Estimated by a model fitted to DFT

## Cu3Au(100) on InBi(001)
surrogate r2SCAN+rVV10 results
work of separation: 1.29 J/m²

## I-42d ZnSiAs2(100) on I-42d CaGeN2(001)
surrogate r2SCAN+rVV10 results
work of separation: 1.43 J/m²

## P-3m1 SrZn2As2(0001) on P-3m1 BaMg2Bi2(0001)
surrogate r2SCAN+rVV10 results
work of separation: 0.93 J/m²

## Th(110) on Cu2SnTe3(010)
surrogate r2SCAN+rVV10 results
work of separation: 2.57 J/m²

## VH2(110) on RbTbSe2(0001)
surrogate r2SCAN+rVV10 results
remark: this method failed a lab check: work of separation
work of separation: 0.32 J/m²

## Pt3Sn(111)/Mo-ended rhombohedral MoB2-structured MoB2(0001) stack
surrogate r2SCAN+rVV10 results
remark: this method has passed no lab check, and failed one on pairs that react
work of separation: 4.15 J/m²

## Th(111) on GaPO4(0001)
surrogate r2SCAN+rVV10 results
remark: this method failed a lab check: work of separation
work of separation: 2.85 J/m²

## SiO2(001) (P41212) on HfO2(001) (Pbca)
surrogate r2SCAN+rVV10 results
work of separation: 3.1 J/m²